Machine-learning estimates, not calculations

At the estimated r2SCAN+rVV10 level, tetragonal PaAs<sub>2</sub>(001) on cubic ZrRh<sub>3</sub>(111) shows a work of separation of 3.16 J/m².
According to estimated r2SCAN+rVV10, hexagonal Ho(0001) on cubic ZrIr<sub>3</sub>(111) has a work of separation of 4.08 J/m².
At the estimated r2SCAN+rVV10 level, trigonal GaAsO<sub>4</sub>(01-12) on SiO<sub>2</sub>(001) [I-42d] shows a work of separation of 2.54 J/m².
According to estimated r2SCAN+rVV10, hexagonal Pt<sub>2</sub>Si<sub>3</sub>(10-10) on tetragonal AuI(001) (remark: this method failed a lab check: work of separation) has a work of separation of 0.33 J/m².
At the estimated r2SCAN+rVV10 level, hexagonal Ru(10-10) on Chevrel-phase Mo<sub>3</sub>Te<sub>4</sub>(10-11) shows a work of separation of 2.17 J/m².
According to estimated r2SCAN+rVV10, bcc Mo(111) on orthorhombic SnS(100) (remark: this method failed a lab check: work of separation) has a work of separation of 2.55 J/m².
According to estimated r2SCAN+rVV10, TaN(10-11) [P-6m2] on cubic CoSi<sub>2</sub>(111) has a work of separation of 3.64 J/m².
At the estimated r2SCAN+rVV10 level, P42/mmc PtS(100) on Fm-3m PbF2(111) shows a work of separation of 0.68 J/m².
At the estimated r2SCAN+rVV10 level, Fm-3m MgO(100) on P6222 CrSi2(10-10) shows a work of separation of 1.03 J/m².
At the estimated r2SCAN+rVV10 level, the Co2Si-structured Ni<sub>2</sub>Si(210)/Pd(111) interface (remark: this method has passed no lab check, and failed one on pairs that react) shows a work of separation of 4.04 J/m².
According to estimated r2SCAN+rVV10, bcc Mo(100) on orthorhombic KCuO<sub>2</sub>(010) (remark: this method failed a lab check: work of separation) has a work of separation of 0.31 J/m².
According to estimated r2SCAN+rVV10, Fd-3m Ti2C(100) on Pnnm OsP2(101) (remark: this method failed a lab check: work of separation) has a work of separation of 4.13 J/m².
According to estimated r2SCAN+rVV10, NaCl-type NdSb(100) on orthorhombic Ag<sub>2</sub>SiO<sub>3</sub>(001) (remark: this method failed a lab check: work of separation) has a work of separation of 1.97 J/m².
At the estimated r2SCAN+rVV10 level, cubic MgPd(111) on fcc Pt(100) shows a work of separation of 3.75 J/m².
According to estimated r2SCAN+rVV10, cubic NaBr(110) on rhombohedral CuRhO<sub>2</sub>(01-12) has a work of separation of 1.13 J/m².
At the estimated r2SCAN+rVV10 level, hexagonal Ta<sub>3</sub>AlC<sub>2</sub>(0001) on tetragonal WSi<sub>2</sub>(001) shows a work of separation of 4.7 J/m².
According to estimated r2SCAN+rVV10, C15 PrMg<sub>2</sub>(110) on ferroelectric orthorhombic HfO<sub>2</sub>(110) (remark: this method failed a lab check: work of separation) has a work of separation of 2.03 J/m².
At the estimated r2SCAN+rVV10 level, Re(0001) on Ti-ended Ti3SiC2(0001) (312 MAX structure) (remark: this method has passed no lab check, and failed one on pairs that react) shows a work of separation of 5.22 J/m².
At the estimated r2SCAN+rVV10 level, monoclinic TaTe<sub>2</sub>(20-1) on trigonal PtS<sub>2</sub>(0001) (remark: this method failed a lab check: work of separation) shows a work of separation of 0.36 J/m².
According to estimated r2SCAN+rVV10, cubic TbHg(111) on half-Heusler TmNiSb(100) (remark: this method failed a lab check: work of separation) has a work of separation of 2.38 J/m².
According to estimated r2SCAN+rVV10, cubic CoSi(100) on tetragonal ZrAl<sub>3</sub>(001) has a work of separation of 3.04 J/m².
At the estimated r2SCAN+rVV10 level, Fd-3m NdPt2(110) on Cmc21 Bi2SiO5(110) (remark: this method failed a lab check: work of separation) shows a work of separation of 2.52 J/m².
At the estimated r2SCAN+rVV10 level, hexagonal Nb<sub>5</sub>N<sub>6</sub>(10-10) on hexagonal Mg(10-10) shows a work of separation of 2.53 J/m².
At the estimated r2SCAN+rVV10 level, the ruthenium diboride-structured OsB<sub>2</sub>(110)/Pt(111) interface (remark: this method has passed no lab check, and failed one on pairs that react) shows a work of separation of 4.14 J/m².